# ML estimates for materials that may not exist (not simulated directly)

| Crystal | Space group | Method | Remark | Result |
|---|---|---|---|---|
| tetragonal SmFe₂Si₂ | #139 | ML-r2SCAN meta-GGA | 4f levels left out | estimated band gap 0.0 eV |
| triclinic Fe₇CrMo₁₂O₄₈ | #1 | ML-r2SCAN+U | - | electron effective mass m* 22 m_0 |
| orthorhombic BiCrTiO₅ | #55 | ML-r2SCAN+U | - | effective mass (holes) 5 m_0 |
| SrTiO3 | R-3 | ML-HSE06, on the structure from r2SCAN | - | electronic contribution to the relative permittivity at the HSE06 level 4.0 |
| P-4m2 AlInAs2(100) [zincblende (110)] on P3121 GaPO4(0001), fit 2 | - | ML-r2SCAN+rVV10 with HSE06 band edges | - | valence band offset (AlInAs₂ relative to GaPO₄) 3.6 eV |
| Sr₂Nb₅O₉(001) (P4/mmm)/CuAl(001) (C2/m) interface | - | ML-r2SCAN+rVV10 | this method failed a lab check | ideal work of separation 1.7 J/m² |
| YMnC | P4/nmm | ML-r2SCAN meta-GGA | - | shear modulus G 64 GPa |
| monoclinic La₂CuSn₃ | #8 | ML-r2SCAN meta-GGA | - | formation energy from the elements -0.7 eV atom⁻¹ |